Ru<sub>3</sub>In<sub>2</sub>Si<sub>3</sub> in P-1, In monovacancy (VIn), in the growth that favours it most by ML-r2SCAN with HSE06 band edges (remark: further charges may be stable) => defect formation energy ΔH<sub>D</sub>,q (q = -1, E<sub>F</sub> = E<sub>V</sub>) 1.44 eV